tetragonal CsZn4P3 (001) in P4/mmm
functional: ML-r²SCAN+rVV10
ionization energy: 1.43 eV